- film of cubic YZn(110) on cubic KBr(110): ML-r2SCAN+rVV10 with HSE06 band edges (remark: this method failed a lab check) electron barrier 0.91 eV
- film of fluorite-type NiSi2(110) on spinel Mg2GeO4(110): ML-r2SCAN+rVV10 with HSE06 band edges (remark: this method failed a lab check) electron barrier 1.46 eV
- Fd-3m LaNi2(111) on P4/nmm PrOI(001): ML-r2SCAN+rVV10 with HSE06 band edges (remark: this method failed a lab check; 4f levels left out) electron barrier 0.65 eV
- film of rhombohedral NiS(10-11) on tetragonal BiOF(001): ML-r2SCAN+rVV10 with HSE06 band edges (remark: this method failed a lab check) electron barrier 1.24 eV
- film of hexagonal BaAg5(10-10) on cubic InSb(110): ML-r2SCAN+rVV10 with HSE06 band edges (remark: this method failed a lab check) electron barrier -0.13 eV
- film of trigonal HfTe2(0001) on trigonal TiS2(0001): ML-r2SCAN+rVV10 with HSE06 band edges (remark: this method failed a lab check) electron barrier 0.24 eV
- film of trigonal Sc2C(0001) on hexagonal BN(0001): ML-r2SCAN+rVV10 with HSE06 band edges (remark: this method failed a lab check) electron barrier 1.59 eV
- film of cubic Co2MnGa(110) on antifluorite Mg2Si(110), coincidence cell 2: ML-r2SCAN+rVV10 with HSE06 band edges (remark: this method failed a lab check) electron barrier -0.03 eV
- film of fcc Ag(111) on tetragonal K2MgH4(001): ML-r2SCAN+rVV10 with HSE06 band edges (remark: this method failed a lab check) electron barrier 2.20 eV
- R-3m Bi3Se4(0001) on P6/mmm Li3N(11-20): ML-r2SCAN+rVV10 with HSE06 band edges (remark: this method failed a lab check) electron barrier 1.19 eV
- I4/m Ta4N5(001) on P4mm PbTiO3(210): ML-r2SCAN+rVV10 with HSE06 band edges (remark: this method failed a lab check) electron barrier 0.33 eV
- film of tetragonal Hf3Te2(001) on cubic KCl(100): ML-r2SCAN+rVV10 with HSE06 band edges (remark: this method failed a lab check) electron barrier 3.55 eV
- film of cubic TmMg(100) on monoclinic SrBi2O4(100): ML-r2SCAN+rVV10 with HSE06 band edges (remark: this method failed a lab check; 4f levels left out) electron barrier 0.30 eV
- film of pyrite-type CuS2(100) on orthorhombic Si2N2O(110): ML-r2SCAN+rVV10 with HSE06 band edges (remark: this method failed a lab check) electron barrier 4.83 eV
- film of fcc Au(111) on tetragonal TiS2(100): ML-r2SCAN+rVV10 with HSE06 band edges (remark: this method failed a lab check) electron barrier 0.31 eV
- film of hexagonal Mg(10-11) on rhombohedral NaLuS2(10-14): ML-r2SCAN+rVV10 with HSE06 band edges (remark: this method failed a lab check) electron barrier 0.53 eV